formula  method  interface energy [J/m²]
TiGe$_{2}$ in contact with AlGaN$_{2}$(10$\bar{1}$0)  ML-DFT (r2SCAN)  1.0
HfPt3 on CdTe(001)  ML-DFT (r2SCAN)  1.2
ZrPd$_{3}$ in contact with AlGaN$_{2}$(000$\bar{1}$)  ML-DFT (r2SCAN)  1.9
Hf$_{3}$Rh$_{5}$ in contact with InP(100)  ML-DFT (r2SCAN)  0.5
TiNi in contact with Ge(100)  ML-DFT (r2SCAN)  0.2
HfNi$_{2}$Ga in contact with ZnO(0001)  ML-DFT (r2SCAN)  -1.9
YRh in contact with BeTe(001)  ML-DFT (r2SCAN)  -0.3
V$_{2}$C in contact with 4H-SiC(000$\bar{1}$)  ML-DFT (r2SCAN)  2.7
Os in contact with InAs(100)  ML-DFT (r2SCAN)  1.8
Y$_{2}$In in contact with AlGaN$_{2}$(0001)  ML-DFT (r2SCAN)  -0.1
VCoSi in contact with ZnO(0001)  ML-DFT (r2SCAN)  0.7
Ti3Cu4 on GaN(000-1)  ML-DFT (r2SCAN)  -0.2
CaSi in contact with GaSb(100)  ML-DFT (r2SCAN)  -0.3
LaPd3 on SiGe(001)  ML-DFT (r2SCAN)  -0.2
MoP on 6H-SiC(0001)  ML-DFT (r2SCAN)  1.8
Ti2N on GaP(110)  ML-DFT (r2SCAN)  0.9